Machine-learning estimates, not calculations

When vacancy-mediated Ge diffusion in CaF2 [Fm-3m] (fluorite-type, on Ca's site, paired with a vacancy of Ca, charge 0) is calculated with estimated r2SCAN, the diffusion barrier is 2.02 eV. We ran ML-HSE06 on O on N's site next to interstitial Ni in wurtzite AlN (remark: shallow levels aren't counted) and found that its transition level above valence band (+3/+2) is 0.28 eV. We ran ML-r2SCAN on migration of interstitial Au in Al2O3 [R-3c] (corundum, charge +3) and found that its hopping barrier for long-range diffusion is 2.7 eV. When interstitial Mn next to interstitial vanadium (V, which isn't a vacancy) in diamond cubic Si [Fd-3m] is calculated with estimated HSE06, the pairing energy (positive = bound) for Mn(i)^× + vanadium(i)^• -> (Mn(i)-vanadium(i))^• is 1.11 eV. We ran ML-HSE06 on the first-neighbour pair formed by As substituting for In and substitutional Mo on the In site in zinc-blende InP [F-43m] (remark: shallow levels aren't counted) and found that its position of the +3/+2 level above the VBM is 0.33 eV. When Zn on the C sublattice immediately neighbouring Si on the C sublattice in 4H-SiC is calculated with ML-estimated HSE06, the stabilization energy of the pair in Si_C(+1) + Zn_C(+1) → Si_C–Zn_C(+2) is 1.22 eV. When a vacancy of Cd next to interstitial vanadium (V, which isn't a vacancy) in zinc-blende CdTe [F-43m] is calculated with ML-estimated HSE, the complex binding energy (neutral pair from neutral constituents, positive means attraction) is 2.56 eV. When As on C's site next to Ti on C's site in diamond is calculated with surrogate HSE06, the equilibrium binding energy at mid-gap is -1.03 eV. When the V_O defect paired with Mo at a site normally held by Si at nearest-neighbour distance in hafnon, HfSiO4 is calculated with ML-estimated HSE06 (remark: shallow levels aren't counted), the transition level above valence band (+1/0) is 4.2 eV. We ran estimated HSE06 on P substituting for Al next to Ti at a La site in rhombohedral perovskite LaAlO3 and found that its binding energy at E_F = the valence band's top is 0.05 eV. When the N interstitial and an interstitial Cr atom side by side in quartz-type GeO2 is calculated with ML-HSE06 (remark: shallow levels aren't counted), the ε(+1/0) referenced to the valence band edge is 3.5 eV. When a nearest-neighbor pair of a Fe_i interstitial and Si on the Hf site in HfO2 [Pca21] is calculated with ML-predicted HSE06, the binding energy of the pair in charge state -4 is 0.74 eV. We ran estimated HSE06 on zinc in place of one gallium atom beside substitutional titanium on the gallium sublattice in wurtzite GaN and found that its binding energy with the Fermi level at the conduction band's bottom is 0.28 eV. We ran surrogate r2SCAN on Ba_int^+2 in orthorhombic Si2N2O and found that its kinetic barrier to long-range diffusion is 1.36 eV. We ran ML-HSE06 on the nearest-neighbour pair of Te occupying one O site and the In_Ti substitutional defect in anatase TiO2 [I41/amd] (remark: shallow levels aren't counted) and found that its +3/+1 ionization level above the VBM is 1.76 eV. When a complex of F substituting for O and P substituting for O in monoclinic ZrO2 [P21/c] is calculated with ML-predicted HSE06 (remark: shallow levels aren't counted), the transition level for +6/+4 relative to the VBM is 2.09 eV.